| Formula | Method | Remark | n-type Schottky barrier height [eV] |
|---|---|---|---|
| YRh5 on ZnS(001) | ML-r²SCAN with HSE06 band edges | this method failed a lab check | 1.03 |
| Gd3Si5/H-terminated diamond(111) | ML-r²SCAN with HSE06 band edges | this method failed a lab check; 4f levels left out | 3.98 |